Estimates for ideal, clean interfaces

With ML-estimated r²SCAN+rVV10, we obtain for a film of P-AuBr(001) on tetragonal AlInAs2(001) [zincblende (100)] a work of separation per unit area of 0.35 J/m².

With ML-estimated r²SCAN+rVV10, we obtain for P4/mmm NbIr(110) on Pnma NiSi(001) a work of separation per unit area of 4.35 J/m².

With ML-estimated r²SCAN+rVV10, we obtain for a film of sulvanite-type Cu3TaTe4(110) on cubic GaAs(110) a work of separation per unit area of 0.72 J/m².

With ML-estimated r²SCAN+rVV10, we obtain for a film of fcc Cu(110) on B2 NdZn(110) a work of separation per unit area of 2.8 J/m².